{"compound": "hexagonal C(0001)/β-Ta₂N(112̄1̄) interface", "method": "ML-r²SCAN+rVV10", "contact potential [eV]": 0.05}
{"compound": "CrSi2-type NbGe₂(101̄1)/cubic TaN(100) interface", "method": "ML-r²SCAN+rVV10", "contact potential [eV]": 1.41}
{"compound": "I41/amd Sn(110) on I4/mmm TiAl3(001)", "method": "ML-r²SCAN+rVV10", "contact potential [eV]": 0.21}
{"compound": "face-centered cubic Pd(111)/body-centered cubic W(110) interface, fit 2", "method": "ML-r²SCAN+rVV10", "contact potential [eV]": 0.26}
{"compound": "tetragonal Sn(101)/tetragonal Pt₂Si(101) interface", "method": "ML-r²SCAN+rVV10", "contact potential [eV]": -0.81}
{"compound": "Im-3m Li(111) on P4/mbm Hf3Ge2(100)", "method": "ML-r²SCAN+rVV10", "contact potential [eV]": -0.72}
{"compound": "bct In(110)/tetragonal Ta₄N₅(001) interface", "method": "ML-r²SCAN+rVV10", "contact potential [eV]": 1.32}
{"compound": "Fm-3m TaC(100) on I4/mmm ZrH2(101)", "method": "ML-r²SCAN+rVV10", "contact potential [eV]": -0.20}
{"compound": "Fm-3m Al(110) on Pnma Pd3B(010)", "method": "ML-r²SCAN+rVV10", "contact potential [eV]": -0.25}
{"compound": "cubic ScS(100)/cubic Ca(100) interface", "method": "ML-r²SCAN+rVV10", "contact potential [eV]": -0.10}
{"compound": "hexagonal TaS₂(0001)/rhombohedral Y₂C(0001) interface", "method": "ML-r²SCAN+rVV10", "contact potential [eV]": 2.22}
{"compound": "orthorhombic SrSn(010)/NaCl-type ThP(100) interface", "method": "ML-r²SCAN+rVV10", "contact potential [eV]": -0.80}
{"compound": "tetragonal Sn(101)/hexagonal WB₂(0001) interface", "method": "ML-r²SCAN+rVV10", "contact potential [eV]": -0.68}
{"compound": "hexagonal MoP(101̄0)/CaF2-type NiSi₂(111) interface", "method": "ML-r²SCAN+rVV10", "contact potential [eV]": 0.79}
{"compound": "fcc Cu(100)/B1 ThSe(100) interface", "method": "ML-r²SCAN+rVV10", "contact potential [eV]": 1.94}
{"compound": "tetragonal CoPt(101)/tetragonal Nb₃B₂(100) interface", "method": "ML-r²SCAN+rVV10", "contact potential [eV]": 1.27}